Estimated by a model fitted to DFT

According to ML-HSE06, the Al_Si-Re_Si complex in beta-Si3N4 has a binding energy for all-neutral constituents of 2.92 eV.
At the ML-estimated HSE06 level, the Co_i-N_i complex in 4H-SiC shows an equilibrium binding energy at the valence band's top of 0.09 eV.
At the surrogate HSE06 level, the nearest-neighbour pair of Si on the B sublattice and N substituting for B in bulk hexagonal BN shows a E_B (neutral) of 1.08 eV.
At the ML-HSE06 level, the Mn-on-Ga substitution as a nearest neighbour of the C interstitial in wurtzite GaN shows a binding energy associated with Mn_Ga(-1) + C_i(+1) → Mn_Ga–C_i(0) of 1.58 eV.
At the ML-HSE06 level, the Si-on-Hf substitution paired with one Sc atom in place of a host Si atom at nearest-neighbour distance in hafnon, HfSiO4 shows a fixed-charge binding energy (q = -3) of -0.07 eV.
At the surrogate HSE06 level, the Mg_Hf-O_i pair in Hf0.5Zr0.5O2 in hafnia's polar orthorhombic form, with Hf and Zr in alternate (001) planes shows a binding energy for all-neutral constituents of 1.7 eV.
At the ML-predicted HSE06 level, tungsten substituting for scandium next to a V_O vacancy in bixbyite Sc2O3 shows a defect-pair binding energy for W_Sc(+1) + v_O(+1) → W_Sc–v_O(+2) of 0.2 eV.
According to estimated HSE06, the nearest-neighbour configuration of a vacancy left by a missing Ga atom and K substituting for Ga in β-Ga2O3 has a binding energy with pair and constituents neutral of 2.99 eV.